Estimated by a model fitted to DFT

Within surrogate HSE06 hybrid DFT, the (F_O + Be_Hf) complex in monoclinic HfO₂ (space group No. 14) (remark: shallow levels aren't counted) is found to have a (+1/-1) charge transition level above the VBM of 1.13 eV.
The (Oᵢ + Na_Al) complex in alpha-Al₂O₃ was studied in ML-HSE06 hybrid DFT (remark: shallow levels aren't counted), where its (+2/+1) charge transition level above the VBM equals 0.4 eV.
Within estimated HSE06 hybrid DFT, the (Zn_Si + Ga_Si) complex in 4H-SiC (remark: shallow levels aren't counted) is found to have a (-1/-2) charge transition level above the VBM of 0.88 eV.